Values estimated by a neural network for real and hypothetical materials

crystal, space group, theory, refractive index at 589 nm (along c)
GaMoF6, R-3, ML-r2SCAN+U shifted to the HSE06 gap, 1.58